Surrogate-model predictions

Task: estimate the ML-predicted HSE result for Y on Be's site next to Zr on Be's site in wurtzite BeO (P63mc) (remark: shallow levels aren't counted).
Answer: (1-/2-) thermodynamic transition level above the valence band edge 8.9 eV

Q: What does estimated HSE give for W on Zr's site next to Zn on Hf's site in HfZrO4 (Pc) (an ordered alloy) (remark: shallow levels aren't counted)?
A: The acceptor ionization energy (0/1-) is 3.56 eV.

Q: What does surrogate HSE give for a complex of an interstitial Cr atom and a N monovacancy (Crᵢ–V_N) in wurtzite AlN (#186) (remark: shallow levels aren't counted)?
A: The (1-/2-) thermodynamic transition level above the valence band edge is 5.44 eV.

Task: estimate the ML-HSE result for a complex of a Ga dopant on a Si site and a F dopant on an O site (GaSi–FO) in ZrSiO₄ (#141) (remark: shallow levels aren't counted).
Answer: (1+/0) thermodynamic transition level above the valence band edge 0.32 eV

Task: estimate the ML-HSE result for a complex of an interstitial Na atom and a vacancy (Naᵢ–V_Ge) in Ge-I (remark: shallow levels aren't counted).
Answer: (2-/3-) thermodynamic transition level above the valence band edge 0.46 eV

Task: estimate the ML-estimated HSE result for a complex of a Si dopant on an Y site and a C dopant on an O site (SiY–CO) in cubic Y₂O₃ (remark: shallow levels aren't counted).
Answer: (1-/3-) thermodynamic transition level above the valence band edge 5.32 eV

Q: What does ML-estimated HSE give for a complex of a Hf dopant on a Ti site and a Ba dopant on a Ti site (HfTi–BaTi) in rutile (TiO₂) (remark: shallow levels aren't counted)?
A: The (0/2-) thermodynamic transition level above the valence band edge is 1.01 eV.

Task: estimate the estimated HSE result for a complex of a Zr dopant on a Si site and an Y dopant on a Si site (ZrSi–YSi) in β-Si₃N₄ (#176) (remark: shallow levels aren't counted).
Answer: (1-/2-) thermodynamic transition level above the valence band edge 4.83 eV

Q: What does ML-HSE give for a complex of a native N interstitial and a Cd dopant on a Ga site (Nᵢ–Cd_Ga) in alpha-GaN (remark: shallow levels aren't counted)?
A: The (1+/0) thermodynamic transition level above the valence band edge is 0.96 eV.

Task: estimate the ML-estimated HSE result for a complex of a Te dopant on an O site and a Ge dopant on a Si site (TeO–GeSi) in low quartz (SiO₂) (remark: shallow levels aren't counted).
Answer: (1-/2-) thermodynamic transition level above the valence band edge 7.27 eV

Task: estimate the ML-estimated HSE result for a vacancy of Hf next to a vacancy of O in HfSiO4 (I41/amd) (remark: shallow levels aren't counted).
Answer: (2-/4-) thermodynamic transition level above the valence band edge 4.93 eV

Q: What does estimated HSE give for a complex of a Te dopant on an O site and a N dopant on an O site (TeO–NO) in α-Al₂O₃ (#167) (remark: shallow levels aren't counted)?
A: The (1+/0) thermodynamic transition level above the valence band edge is 2.97 eV.

Q: What does ML-estimated HSE give for Hf on Si's site next to N on O's site in Si2N2O (Cmc21) (remark: shallow levels aren't counted)?
A: The acceptor ionization energy (0/1-) is 2.19 eV.

Q: What does ML-estimated HSE give for a complex of a Sb dopant on a Mg site and an In dopant on a Mg site (SbMg–InMg) in periclase (MgO) (remark: shallow levels aren't counted)?
A: The (4+/3+) thermodynamic transition level above the valence band edge is 2.37 eV.

Task: estimate the ML-HSE result for interstitial Li next to interstitial vanadium (V, which isn't a vacancy) in β-Ga2O3 (C2/m) (remark: shallow levels aren't counted).
Answer: (3+/2+) thermodynamic transition level above the valence band edge 2.77 eV

Task: estimate the ML-estimated HSE result for a complex of an interstitial Na atom and an interstitial Cu atom (Naᵢ–Cuᵢ) in zinc blende AlAs (#216) (remark: shallow levels aren't counted).
Answer: (2+/0) thermodynamic transition level above the valence band edge 1.5 eV

Q: What does ML-predicted HSE give for a complex of an Y dopant on a Zr site and a W dopant on a Zr site (YZr–WZr) in monoclinic ZrO₂ (#14) (remark: shallow levels aren't counted)?
A: The acceptor ionization energy (0/1-) is 3.74 eV.

Q: What does surrogate HSE give for a complex of a W dopant on a Cu site and a Cl dopant on an O site (WCu–ClO) in cuprite Cu₂O (remark: shallow levels aren't counted)?
A: The acceptor ionization energy (0/1-) is 1.95 eV.

Q: What does estimated HSE give for In on Mo's site next to Nb on Mo's site in 2H-MoS2 (P63/mmc) (remark: shallow levels aren't counted)?
A: The (2-/3-) thermodynamic transition level above the valence band edge is 0.88 eV.

Q: What does surrogate HSE give for a complex of a Ta dopant on an In site and a Be dopant on an In site (TaIn–BeIn) in bixbyite In₂O₃ (remark: shallow levels aren't counted)?
A: The (2+/1+) thermodynamic transition level above the valence band edge is 0.5 eV.

Q: What does ML-HSE give for a complex of an interstitial Cu atom and a Na dopant on a Hf site (Cuᵢ–Na_Hf) in m-HfO₂ (remark: shallow levels aren't counted)?
A: The (2+/1+) thermodynamic transition level above the valence band edge is 0.69 eV.

Q: What does surrogate HSE give for a complex of a La dopant on a C site and a B dopant on a C site (LaC–BC) in 4H-SiC (remark: shallow levels aren't counted)?
A: The acceptor ionization energy (0/1-) is 2.03 eV.

Task: estimate the surrogate HSE result for Ta on In's site next to Te on P's site in zinc-blende InP (F-43m) (remark: shallow levels aren't counted).
Answer: (2+/1+) thermodynamic transition level above the valence band edge 0.62 eV

Task: estimate the ML-HSE result for a complex of a Ti dopant on a Cd site and an O dopant on a Te site (TiCd–OTe) in zinc blende CdTe (#216) (remark: shallow levels aren't counted).
Answer: (1+/0) thermodynamic transition level above the valence band edge 0.74 eV